- β-(AlₓGa₁₋ₓ)₂O₃ (x = 0.25)/β-AlₓIn₁₋ₓGaO₃ (x = 0.5) heterojunction grown on β-Al₁.₂₅In₀.₅Ga₀.₂₅O₃(010): an ML model of a dielectric-dependent hybrid + SOC (remark: this method failed a lab check) CBM of β-Al₀.₅In₀.₅GaO₃ relative to β-Al₀.₅Ga₁.₅O₃ -0.55 eV
- β-AlₓIn₁₋ₓGaO₃ (x = 0.75)/β-AlₓIn₁₋ₓGaO₃ (x = 0.5) heterojunction grown on β-Al₁.₂₅Ga₀.₇₅O₃(010): an ML model of a dielectric-dependent hybrid + SOC (remark: this method failed a lab check) CBM of β-Al₀.₅In₀.₅GaO₃ relative to β-Al₀.₇₅In₀.₂₅GaO₃ -0.70 eV
- lanthanum indate/KNbₓSb₁₋ₓO₃ (x = 0.25) heterojunction grown on Sr₀.₅Pb₀.₅Hf₀.₅Sn₀.₅O₃(001): an ML model of a dielectric-dependent hybrid + SOC (remark: this method failed a lab check) CBM of KNb₀.₂₅Sb₀.₇₅O₃ relative to LaInO₃ -2.78 eV
- Sr0.5Pb0.5SnO3/Ba0.5Sr0.5ZrO3 on Sr0.5Pb0.5Ti0.75Ge0.25O3(001): an ML model of a dielectric-dependent hybrid + SOC (remark: this method failed a lab check) CBM of Ba₀.₅Sr₀.₅ZrO₃ relative to Sr₀.₅Pb₀.₅SnO₃ 1.14 eV
- KNbO3/YInO3 on KTaO3(001): an ML model of a dielectric-dependent hybrid + SOC (remark: this method failed a lab check) CBM of YInO₃ relative to KNbO₃ 1.95 eV
- PbSnₓTi₁₋ₓO₃ (x = 0.75)/potassium niobate heterojunction grown on LaScO₃(001): an ML model of a dielectric-dependent hybrid + SOC (remark: this method failed a lab check) CBM of KNbO₃ relative to PbSn₀.₇₅Ti₀.₂₅O₃ -0.97 eV
- YₓBi₁₋ₓInO₃ (x = 0.5)/BaₓSr₁₋ₓTiO₃ (x = 0.5) heterojunction grown on AgNbO₃(001): an ML model of a dielectric-dependent hybrid + SOC (remark: this method failed a lab check) CBM of Ba₀.₅Sr₀.₅TiO₃ relative to Y₀.₅Bi₀.₅InO₃ -1.54 eV
- BaZrO3/LaAl0.5Y0.5O3 on LaAl0.75Sc0.25O3(001): an ML model of a dielectric-dependent hybrid + SOC (remark: this method failed a lab check) CBM of LaAl₀.₅Y₀.₅O₃ relative to BaZrO₃ 1.95 eV
- β-Al0.5In0.25Ga1.25O3/β-Al1.25In0.5Ga0.25O3 on β-In2O3(−201): an ML model of a dielectric-dependent hybrid + SOC (remark: this method failed a lab check) CBM of β-Al₁.₂₅In₀.₅Ga₀.₂₅O₃ relative to β-Al₀.₅In₀.₂₅Ga₁.₂₅O₃ 0.41 eV
- β-AlGaO3/β-AlIn0.5Ga0.5O3 on β-Al0.25Ga1.75O3(010): an ML model of a dielectric-dependent hybrid + SOC (remark: this method failed a lab check) CBM of β-AlIn₀.₅Ga₀.₅O₃ relative to β-AlGaO₃ -1.12 eV
- β-Al₁.₂₅In₀.₅Ga₀.₂₅O₃/β-Al₀.₅In₀.₂₅Ga₁.₂₅O₃ heterojunction grown on β-Al₀.₇₅In₀.₅Ga₀.₇₅O₃(010): an ML model of a dielectric-dependent hybrid + SOC (remark: this method failed a lab check) CBM of β-Al₀.₅In₀.₂₅Ga₁.₂₅O₃ relative to β-Al₁.₂₅In₀.₅Ga₀.₂₅O₃ -0.20 eV
- β-AlInₓGa₁₋ₓO₃ (x = 0.25)/β-AlInₓGa₁₋ₓO₃ (x = 0.5) heterojunction grown on β-Al₀.₂₅Ga₁.₇₅O₃(010): an ML model of a dielectric-dependent hybrid + SOC (remark: this method failed a lab check) CBM of β-AlIn₀.₅Ga₀.₅O₃ relative to β-AlIn₀.₂₅Ga₀.₇₅O₃ -0.62 eV
- β-(AlₓGa₁₋ₓ)₂O₃ (x = 0.75)/β-Ga₂O₃ heterojunction grown on β-AlIn₀.₅Ga₀.₅O₃(001): an ML model of a dielectric-dependent hybrid + SOC (remark: this method failed a lab check) CBM of β-Ga₂O₃ relative to β-Al₁.₅Ga₀.₅O₃ -1.25 eV
- LaₓBi₁₋ₓAlO₃ (x = 0.5)/sodium antimonate heterojunction grown on NaNbO₃(001): an ML model of a dielectric-dependent hybrid + SOC (remark: this method failed a lab check) CBM of NaSbO₃ relative to La₀.₅Bi₀.₅AlO₃ -1.72 eV
- β-Al₀.₅In₀.₂₅Ga₁.₂₅O₃/β-Al₁.₂₅In₀.₂₅Ga₀.₅O₃ heterojunction grown on β-In₀.₅Ga₁.₅O₃(010): an ML model of a dielectric-dependent hybrid + SOC (remark: this method failed a lab check) CBM of β-Al₁.₂₅In₀.₂₅Ga₀.₅O₃ relative to β-Al₀.₅In₀.₂₅Ga₁.₂₅O₃ 0.47 eV
- β-Al₁.₂₅In₀.₅Ga₀.₂₅O₃/β-(AlₓGa₁₋ₓ)₂O₃ (x = 0.75) heterojunction grown on β-Al₀.₅In₀.₂₅Ga₁.₂₅O₃(001): an ML model of a dielectric-dependent hybrid + SOC (remark: this method failed a lab check) CBM of β-Al₁.₅Ga₀.₅O₃ relative to β-Al₁.₂₅In₀.₅Ga₀.₂₅O₃ 0.74 eV
- AgTaₓNb₁₋ₓO₃ (x = 0.5)/PbTiₓGe₁₋ₓO₃ (x = 0.25) heterojunction grown on LaAl₀.₇₅Y₀.₂₅O₃(001): an ML model of a dielectric-dependent hybrid + SOC (remark: this method failed a lab check) CBM of PbTi₀.₂₅Ge₀.₇₅O₃ relative to AgTa₀.₅Nb₀.₅O₃ 0.35 eV
- LaSc0.25In0.75O3/BaSnO3 on KTaO3(001): an ML model of a dielectric-dependent hybrid + SOC (remark: this method failed a lab check) CBM of BaSnO₃ relative to LaSc₀.₂₅In₀.₇₅O₃ -2.74 eV
- Na0.5Ag0.5NbO3/KTaO3 on YInO3(001): an ML model of a dielectric-dependent hybrid + SOC (remark: this method failed a lab check) CBM of KTaO₃ relative to Na₀.₅Ag₀.₅NbO₃ 0.48 eV
- β-AlGaO3/β-Al0.75In0.5Ga0.75O3 on β-Al0.5In0.25Ga1.25O3(001): an ML model of a dielectric-dependent hybrid + SOC (remark: this method failed a lab check) CBM of β-Al₀.₇₅In₀.₅Ga₀.₇₅O₃ relative to β-AlGaO₃ -0.78 eV
- potassium tantalate/BaₓSr₁₋ₓTiO₃ (x = 0.5) heterojunction grown on LSAT(001): an ML model of a dielectric-dependent hybrid + SOC (remark: this method failed a lab check) CBM of Ba₀.₅Sr₀.₅TiO₃ relative to KTaO₃ -0.02 eV
- KTaₓSb₁₋ₓO₃ (x = 0.75)/sodium niobate heterojunction grown on La₀.₅Y₀.₅ScO₃(001): an ML model of a dielectric-dependent hybrid + SOC (remark: this method failed a lab check) CBM of NaNbO₃ relative to KTa₀.₇₅Sb₀.₂₅O₃ -0.53 eV
- β-(InₓGa₁₋ₓ)₂O₃ (x = 0.25)/β-(AlₓGa₁₋ₓ)₂O₃ (x = 0.125) heterojunction grown on β-Ga₂O₃(2̄01): an ML model of a dielectric-dependent hybrid + SOC (remark: this method failed a lab check) CBM of β-Al₀.₂₅Ga₁.₇₅O₃ relative to β-In₀.₅Ga₁.₅O₃ 0.35 eV
- β-AlIn0.25Ga0.75O3/β-In0.25Ga1.75O3 on β-Al0.75Ga1.25O3(001): an ML model of a dielectric-dependent hybrid + SOC (remark: this method failed a lab check) CBM of β-In₀.₂₅Ga₁.₇₅O₃ relative to β-AlIn₀.₂₅Ga₀.₇₅O₃ -0.73 eV
- BaHfₓTi₁₋ₓO₃ (x = 0.75)/lead titanate heterojunction grown on SrZr₀.₂₅Ti₀.₇₅O₃(001): an ML model of a dielectric-dependent hybrid + SOC (remark: this method failed a lab check) CBM of PbTiO₃ relative to BaHf₀.₇₅Ti₀.₂₅O₃ -0.82 eV
- BaₓCa₁₋ₓHfO₃ (x = 0.5)/BaₓSr₁₋ₓZrO₃ (x = 0.5) heterojunction grown on KNbO₃(001): an ML model of a dielectric-dependent hybrid + SOC (remark: this method failed a lab check) CBM of Ba₀.₅Sr₀.₅ZrO₃ relative to Ba₀.₅Ca₀.₅HfO₃ -0.45 eV
- SrHfₓTi₁₋ₓO₃ (x = 0.25)/BaₓPb₁₋ₓTiO₃ (x = 0.5) heterojunction grown on SrTiO₃(001): an ML model of a dielectric-dependent hybrid + SOC (remark: this method failed a lab check) CBM of Ba₀.₅Pb₀.₅TiO₃ relative to SrHf₀.₂₅Ti₀.₇₅O₃ -0.20 eV
- β-AlGaO₃/β-(AlₓGa₁₋ₓ)₂O₃ (x = 0.75) heterojunction grown on β-Al₁.₂₅In₀.₂₅Ga₀.₅O₃(001): an ML model of a dielectric-dependent hybrid + SOC (remark: this method failed a lab check) CBM of β-Al₁.₅Ga₀.₅O₃ relative to β-AlGaO₃ 0.38 eV
- β-AlInₓGa₁₋ₓO₃ (x = 0.25)/β-AlₓIn₁₋ₓGaO₃ (x = 0.5) heterojunction grown on β-Al₁.₅Ga₀.₅O₃(010): an ML model of a dielectric-dependent hybrid + SOC (remark: this method failed a lab check) CBM of β-Al₀.₅In₀.₅GaO₃ relative to β-AlIn₀.₂₅Ga₀.₇₅O₃ -0.82 eV
- β-AlIn0.5Ga0.5O3/β-In0.25Ga1.75O3 on β-Al0.75In0.5Ga0.75O3(−201): an ML model of a dielectric-dependent hybrid + SOC (remark: this method failed a lab check) CBM of β-In₀.₂₅Ga₁.₇₅O₃ relative to β-AlIn₀.₅Ga₀.₅O₃ -0.40 eV
- lanthanum lutetium oxide/BaₓSr₁₋ₓZrO₃ (x = 0.5) heterojunction grown on Sr₀.₅Pb₀.₅ZrO₃(001): an ML model of a dielectric-dependent hybrid + SOC (remark: this method failed a lab check) CBM of Ba₀.₅Sr₀.₅ZrO₃ relative to LaLuO₃ -1.90 eV
- β-(AlₓGa₁₋ₓ)₂O₃ (x = 0.625)/β-(InₓGa₁₋ₓ)₂O₃ (x = 0.375) heterojunction grown on β-Al₀.₅In₀.₂₅Ga₁.₂₅O₃(2̄01): an ML model of a dielectric-dependent hybrid + SOC (remark: this method failed a lab check) CBM of β-In₀.₇₅Ga₁.₂₅O₃ relative to β-Al₁.₂₅Ga₀.₇₅O₃ -1.34 eV